Surrogate-model predictions

Q: What does ML-r²SCAN+rVV10 give for Pm-3m Sc3InN(100) on Immm K2PtS2(001) (remark: this method failed a lab check: work of separation)?
A: The work of separation is 0.3 J/m2.

Q: What does ML-r²SCAN+rVV10 give for B2 TiTc(110) with a hexagonal SrPd₅(101̄0) overlayer?
A: The work of separation is 4.3 J/m2.

Task: estimate the ML-r²SCAN+rVV10 result for orthorhombic KAuO₂(011) with a rock-salt MgO(100) overlayer.
Answer: work of separation 0.8 J/m2

Task: estimate the ML-r²SCAN+rVV10 result for rhombohedral Ti₂O₃(112̄0) with a tetragonal TaMoN(001) overlayer.
Answer: work of separation 2 J/m2

Q: What does ML-r²SCAN+rVV10 give for tetragonal Ta₅Si₃(101) with a δ-Ni₂Si(001) overlayer?
A: The work of separation is 4.5 J/m2.

Q: What does ML-r²SCAN+rVV10 give for a Ce(001) coating on CaWO₄(112) (remark: this method failed a lab check: a work of adhesion's change between two substrates)?
A: The work of separation is 1.5 J/m2.

Task: estimate the ML-r²SCAN+rVV10 result for hexagonal ZrB₂(112̄0) with a rhombohedral Bi(0001) overlayer.
Answer: work of separation 1.4 J/m2

Task: estimate the ML-r²SCAN+rVV10 result for cubic TmMg(110) with an orthorhombic Ti₉Se₂(010) overlayer.
Answer: work of separation 2.3 J/m2